Surrogate-model predictions for materials that may not exist (not first-principles results).

ML-r²SCAN+rVV10 gives a-Ta$_{0.51}$Ge$_{0.4}$S$_{0.09}$ (remark: a learned potential made the glass) an E-modulus of 133 GPa.
ML-r²SCAN with HSE06 band edges gives antisite bismuth on the selenium sublattice in monoclinic ordered BiTe$_{0.5}$Se$_{2.5}$ (space group P2$_1$/m) (optimal growth conditions for forming the defect) (remark: further charges may be stable) a defect formation energy E^f for a mid-gap Fermi level of 0.91 eV.
ML-r²SCAN predicts that CuAl on a-Al$_2$O$_3$ (remark: a learned potential made the glass; this method failed a lab check) has a Φ$_m$,eff of 3.85 eV.
ML-r²SCAN gives crystalline HfCaN$_2$ on a-HfO$_2$ (remark: a learned potential made the glass) an unrelaxed work of adhesion of 2.31 J m⁻².
ML-r²SCAN gives amorphous silicon lanthanum aluminum oxynitride (La/(Si+La+Al) = 0.08, Al/(Si+La+Al) = 0.05, N/(N+O) = 0.09) (remark: a learned potential made the glass) an estimated gap with tail states of 3.84 eV.
ML-r²SCAN gives the (110) facet of cubic IrCd$_4$ (space group Im$\bar{3}$m) a surface energy of 0.93 J m⁻².
ML-r²SCAN gives RuBe on a-Al$_2$O$_3$ (remark: a learned potential made the glass) an unrelaxed work of adhesion of 2.40 J m⁻².
ML-GGA-PBEsol gives tetragonal Y$_5$IrS$_4$ (space group I4/mmm) a bulk elastic modulus of 96 GPa.